Estimates for ideal, clean interfaces

{"compound": "Al (111) on top of cubic perovskite-type SrMoO3 (110)", "method": "ML-estimated r2SCAN+rVV10", "remark": "this method has passed no lab check, and failed one on pairs that react", "ideal work of separation [J/m2]": 1.67}
{"compound": "tetragonal VNi3 (101) covered by orthorhombic RuB2 (001)", "method": "ML-estimated r2SCAN+rVV10", "ideal work of separation [J/m2]": 4.96}
{"compound": "Fd-3m LaMg2(111) on P63/mmc GaS(0001)", "method": "ML-estimated r2SCAN+rVV10", "remark": "this method failed a lab check: work of separation", "ideal work of separation [J/m2]": 0.75}
{"compound": "cubic V3Si (110) covered by cubic SrTl (110)", "method": "ML-estimated r2SCAN+rVV10", "ideal work of separation [J/m2]": 2.13}
{"compound": "P63/mmc Os(10-10) on P63/mmc SrAgP(10-10)", "method": "ML-estimated r2SCAN+rVV10", "remark": "this method failed a lab check: work of separation", "ideal work of separation [J/m2]": 2.45}
{"compound": "hexagonal NbN (10-12) covered by pyrite-type PdSb2 (100)", "method": "ML-estimated r2SCAN+rVV10", "ideal work of separation [J/m2]": 2.72}
{"compound": "hexagonal Re (10-11) covered by cubic PdCu3 (110)", "method": "ML-estimated r2SCAN+rVV10", "ideal work of separation [J/m2]": 4.19}
{"compound": "α-AlAsO4 (0001) covered by rhombohedral B (10-11)", "method": "ML-estimated r2SCAN+rVV10", "ideal work of separation [J/m2]": 2.96}
{"compound": "monoclinic In2Ge2O7 (010) covered by C40 NbGe2 (0001)", "method": "ML-estimated r2SCAN+rVV10", "remark": "this method failed a lab check: work of separation", "ideal work of separation [J/m2]": 1.83}
{"compound": "tetragonal TiAl (101) covered by rhombohedral HgIn (01-12)", "method": "ML-estimated r2SCAN+rVV10", "ideal work of separation [J/m2]": 2.07}
{"compound": "B2 ErMg (110) covered by fcc Co (100)", "method": "ML-estimated r2SCAN+rVV10", "ideal work of separation [J/m2]": 3.29}
{"compound": "rock-salt HoS (100) covered by cubic ScSb (100)", "method": "ML-estimated r2SCAN+rVV10", "ideal work of separation [J/m2]": 0.93}